A fitted model's guesses for possibly hypothetical materials (not first-principles results):

When Mn3Ti2VO9 in C2/m is calculated with ML-r²SCAN+U, the highest spin moment in any atom-centred sphere is 4.19 Bohr magnetons.
When NiBe(PO4)2 in P21/m is calculated with ML-r²SCAN+U, the highest spin moment in any atom-centred sphere is 1.34 Bohr magnetons.
When W2Ru4Al3N3 in C2/c, no. 15 is calculated with ML-r2SCAN, the highest spin moment in any atom-centred sphere is 0.30 Bohr magnetons.
We ran ML-r2SCAN on ScTiCoIr in F-43m, no. 216 and found that its highest spin moment in any atom-centred sphere is 1.48 Bohr magnetons.